Estimated by a model fitted to DFT

According to surrogate DFT-HSE06, the (Br$_{\mathrm{O}}$ + As$_{\mathrm{Hf}}$) complex in monoclinic hafnium oxide (space group No. 14) has a binding energy (positive if they attract) (As_Hf(-1) + Br_O(+1) → As_Hf–Br_O(0)) of 1.17 eV.